Machine-learning estimates, not calculations

P63/mmc Hf(0001) on Cmcm LaRh(111) by ML-estimated r2SCAN+rVV10 → interfacial work of separation 3.15 J m-2
cubic YZn(110)/cubic ZnGa2O4(110) by ML-estimated r2SCAN+rVV10 (remark: this method failed a lab check: work of separation) → interfacial work of separation 2.9 J m-2
monoclinic Pt3Si(11-1)/tetragonal PaAs2(001) by ML-estimated r2SCAN+rVV10 → interfacial work of separation 2.38 J m-2
tetragonal IrO2(110)/hexagonal TaB2(10-11) by ML-estimated r2SCAN+rVV10 → interfacial work of separation 2.69 J m-2
R-3 Pd20Te7(01-12) on Pm-3m KMgF3(100) by ML-estimated r2SCAN+rVV10 (remark: this method failed a lab check: work of separation) → interfacial work of separation 0.45 J m-2
cubic NiAl(110)/cubic ZrRu(110) by ML-estimated r2SCAN+rVV10 → interfacial work of separation 3.77 J m-2
cubic Y2C3(110)/tetragonal BiOI(001) by ML-estimated r2SCAN+rVV10 (remark: this method failed a lab check: work of separation) → interfacial work of separation 1.13 J m-2
cubic PbS(100)/hexagonal Si3N4(10-10) by ML-estimated r2SCAN+rVV10 → interfacial work of separation 1.31 J m-2
Re(0001) on C(0001) (graphite structure) by ML-estimated r2SCAN+rVV10 (remark: this method failed its lab check) → interfacial work of separation 0.71 J m-2
Fd-3m LaRu2(110) on Fm-3m Rh(110) by ML-estimated r2SCAN+rVV10 → interfacial work of separation 4.92 J m-2
cubic TbAs(100)/monoclinic BiSe2(100) by ML-estimated r2SCAN+rVV10 (remark: this method failed a lab check: work of separation) → interfacial work of separation 0.91 J m-2
orthorhombic ZrGe2(021)/cubic NbC(100) by ML-estimated r2SCAN+rVV10 → interfacial work of separation 1.46 J m-2